Estimates, from a fitted model

For each compound: ML-estimated heat conductivity [W/(m K)]; ML-estimated ΔH_f [eV/atom]; ML-estimated polycrystalline Young's modulus [GPa]; ML-estimated rigidity [gigapascals]; ML-estimated volume per atom [Å³]
Dy2Ti2Ag4SO8: 0.89, -2.31, 102, 38.6, 13.95
In5CuO7: 5.7, -1.64, 134, 51, 13.26
Sr4GdB3O10: 1.53, -3.25, 100, 40.1, 13.62
AuMgSb: 5.8, -0.43, 71, 26.7, 21.5
Rb2NaInP2: 1.09, -0.55, 36.3, 14.5, 29.4
SrNi(CO3)2 (space group R-3, no. 148): 3.60, -1.99, 109, 42.6, 11.15
TbPO (space group Pnma): 3.53, -2.60, 150, 61, 16.46
NiPSe: 18.5, -0.38, 158, 61, 15.54
Sm2Hf2O7: 1.96, -3.84, 235, 94, 13.51
Ca0.95Sr0.05Zn2Sb2: 2.25, -0.54, 48.0, 18.9, 25.7
Y5Ge2.76Sb0.24: 1.60, -0.92, 122, 49.5, 25.0
SrSiTeO6: 5.2, -2.44, 149, 58, 12.83
Fe2PdS4 (space group Fd-3m): 3.95, -0.52, 80, 30.7, 16.92
SnSb1.25Bi0.75Te4: 0.64, -0.24, 47.9, 18.8, 32.1
As4Ca4Hf: 1.73, -1.26, 74, 30.2, 25.6
Ti0.95Zr0.05O2: 4.91, -3.28, 242, 92, 10.76
Cu3NbS3.56Se0.44: 2.89, -0.70, 65, 26.3, 20.4
GdV6Te8: 1.90, -0.68, 82, 33.1, 23.3
Ba2CuTe0.71W0.29O6: 1.99, -2.25, 134, 51, 13.70
Zr3Sb4: 5.00, -0.80, 127, 51, 23.5
Y0.001Ba0.999F2.001: 6.6, -4.19, 65, 25.2, 19.85
Na9BeGeAs5: 1.35, -0.52, 39.5, 16.1, 23.9
Sr2.85Ca0.15GaSb3: 0.94, -0.96, 52, 21.3, 32.9
LiCrFeSeS2: 1.63, -0.91, 77, 30.6, 17.53